triclinic LiWO₃ in P-1
functional: ML-r2SCAN
remark: without LO-TO splitting
highest phonon wavenumber at q = 0 (without LO–TO splitting): 827 cm⁻¹

Zn2Ga3AgF8 in C2/m
functional: ML-r2SCAN
remark: without LO-TO splitting
highest phonon wavenumber at q = 0 (without LO–TO splitting): 486 cm⁻¹

cubic Ag(O₂)As in P23
functional: ML-r2SCAN
remark: without LO-TO splitting
highest phonon wavenumber at q = 0 (without LO–TO splitting): 816 cm⁻¹

triclinic AsCu₃O₂(SeO₃)₂Cl in P1
functional: ML-r2SCAN+rVV10
remark: without LO-TO splitting
highest phonon wavenumber at q = 0 (without LO–TO splitting): 880 cm⁻¹

rhombohedral InGaAsTe in R3m
functional: ML-r2SCAN
remark: without LO-TO splitting
highest phonon wavenumber at q = 0 (without LO–TO splitting): 241 cm⁻¹

monoclinic CaYGa₃S₇ in P2₁
functional: ML-r2SCAN
remark: without LO-TO splitting
highest phonon wavenumber at q = 0 (without LO–TO splitting): 412 cm⁻¹

monoclinic K₂CrHf₂S₆ in C2/m
functional: ML-r2SCANh
remark: without LO-TO splitting
highest phonon wavenumber at q = 0 (without LO–TO splitting): 338 cm⁻¹

Na2O2 in Pnma
functional: ML-r2SCAN
remark: without LO-TO splitting
highest phonon wavenumber at q = 0 (without LO–TO splitting): 823 cm⁻¹

rhombohedral NaBiFeSbO₆ in R3
functional: ML-r2SCAN+U
remark: without LO-TO splitting
highest phonon wavenumber at q = 0 (without LO–TO splitting): 713 cm⁻¹

orthorhombic IrIn₂ in Cmmm
functional: ML-r2SCAN
remark: without LO-TO splitting
highest phonon wavenumber at q = 0 (without LO–TO splitting): 198 cm⁻¹

orthorhombic Sr₂ZnZrSe₅ in Cmc2₁
functional: ML-r2SCAN
remark: without LO-TO splitting
highest phonon wavenumber at q = 0 (without LO–TO splitting): 266 cm⁻¹

BaSe2 in I4/mcm
functional: ML-r2SCAN
remark: without LO-TO splitting
highest phonon wavenumber at q = 0 (without LO–TO splitting): 255 cm⁻¹